Calculated results with some random noise added

- monoclinic HfO₂, Si_Hf-Y_Hf pair: approximate hybrid DFT (HSE06) transition level above valence band (0/-1) 0.79 eV